Approximate values from a learned model for possibly hypothetical materials:

With ML-DFT-r2SCAN, we obtain for Zr₆Al₆N (space group #83) a direction-averaged coefficient of linear thermal expansion (CLTE) at 300 K of 8.2 10⁻⁶/K.
With ML-DFT-r2SCAN, we obtain for La₃InCu₃ (space group #63) a bulk modulus of 57 GPa.
Calculations on NiCr₄Te₄ (space group #215) with ML-DFT-r2SCAN yield an unscreened plasma frequency of 1.72 eV.
Calculations on Ba4GaSi3 (space group Pm) with ML-DFT-PBEsol yield a bulk modulus of 32.9 GPa.
With ML-HSE06+SOC, we obtain for the interface of GaN with InP, pseudomorphic on AlN(0001) (remark: this method failed a lab check) a valence band offset of GaN with respect to InP of -0.70 eV.
Calculations on Rh(111) on an Y₂SiO₅(001) substrate with ML-r²SCAN+rVV10 (remark: this method failed a lab check) yield a work of separation W_sep of 1.18 J m-2.
With an ML model of the study of adsorption in HSE06+D4 (starting from r²SCAN's structures), we obtain for a (110) slab of SrLa₃SbSe₄ (space group #62) a HSE06+D4 adsorption energy of oxygen of -0.71 eV.
Calculations on KRb2PtI2Cl6 (space group P41) with ML-r²SCAN+rVV10 yield a me* of 2.71 m_e.
With ML-DFT-r2SCAN, we obtain for C in Mo at 900 K a free energy of grain boundary segregation of -2.19 eV.
Calculations on Fr₂KScBr₆ (space group #225) with ML-r²SCAN+rVV10 yield a me* of 5.0 m_e.
Calculations on CeGaLaO₅ (space group #15) with ML-DFT-r2SCAN yield a bulk modulus of 124 GPa.
With ML-DFT-r2SCAN, we obtain for Zr4TiMg5 (space group P4/mmm) a shear elastic modulus of 35.1 GPa.
With ML-r²SCAN with HSE06 band edges, we obtain for Sm on Bi's site in AgBiSeCl2 (space group Cmcm) (remark: further charges may be stable; 4f levels left out) a charge-state transition level (0/+) referenced to the VBM of 0.19 eV.
With ML-DFT-r2SCAN, we obtain for Zr15V2W31O128 (space group R3) (at 300 K) a lattice thermal conductivity κ_pure of isotopically pure material of 1.25 W/(m·K).
Calculations on the Ta₂B/CdTe(001) interface with ML-r²SCAN with HSE06 band edges (remark: this method failed a lab check) yield a Schottky barrier Φn of 0.42 eV.
With ML-DFT-r2SCAN, we obtain for HfO(SeO3) (space group Pnma) a shear elastic modulus of 40.3 GPa.
With ML-DFT-r2SCAN, we obtain for BaSr₇Mn₄O₁₆ (space group #227) a total (electronic + ionic) dielectric constant of 20.1.
With ML-r²SCAN+rVV10 with HSE06 band edges, we obtain for 1L-PtTe₂ in contact with Sc(0001) (remark: this method failed a lab check) a Schottky barrier Φn of 1.00 eV.
Calculations on Ca₂RuS₄ (space group #14) with ML-DFT-r2SCAN (remark: without LO-TO splitting) yield an ω_max(Γ) of 406 cm^-1.
With ML-DFT-HSE06, we obtain for Fe6CrTcTi16O42(O2)3 (space group P1) a predicted energy band gap of 1.73 eV.
Calculations on the YCu₂/Ge(111) interface with ML-r²SCAN with HSE06 band edges (remark: this method failed a lab check) yield a Schottky barrier Φn of 0.35 eV.
With ML-DFT-r2SCAN, we obtain for nickel perchlorate (Ni(ClO₄)₂) (space group #174) a predicted energy band gap of 2.50 eV.
Calculations on Ru3AgSi6 (space group R-3m) with ML-DFT-r2SCAN yield a predicted energy band gap of 0.00 eV.
With ML-r²SCAN+rVV10 with HSE06 band edges, we obtain for a N substitutional on Te (NTe) in CdAl₂Te₄ (space group #82) (growth conditions giving the lowest defect formation energy) (remark: further charges may be stable) a defect formation energy E^f for a mid-gap Fermi level of 2.60 eV.
Calculations on CaAl₆Ni₂Au₉ (space group #123) with ML-DFT-PBEsol yield a bulk modulus of 130 GPa.
With ML-DFT-r2SCAN, we obtain for crystalline Nb3Ta on amorphous Al2O3 with 2 O/nm² between them (remark: a learned potential made the glass) an unrelaxed work of adhesion of 2.55 J m-2.
With ML-DFT-r2SCAN, we obtain for Cu and In on each other's sites in LaCuIn (space group P-62m) (charge: 0) a site-exchange energy for two neighboring atoms of 0.81 eV.
With ML-r²SCAN on a learned potential's paths, we obtain for N vacancy migration in Ba₆As₂NTe (space group #14) (path: the easiest) an activation energy for migration of 1.70 eV.
Calculations on the (10-11) surface of Cs3As (space group P63/mmc) with ML-r²SCAN+rVV10 yield a surface energy γ of 0.23 J m-2.
Calculations on RbPbCuBi2S5 (space group P-62m) with ML-r²SCANh yield an electronic part of the relative permittivity (εel) of 8.6.
Calculations on YCr3O6 (space group P6322) with ML-HSE06, on the structure from r²SCAN yield an optical dielectric constant ε∞ calculated with HSE06 of 4.47.
With ML-DFT-r2SCAN, we obtain for the (0001) surface of Sc5HfN3 (space group P-3m1) a surface energy γ of 1.46 J m-2.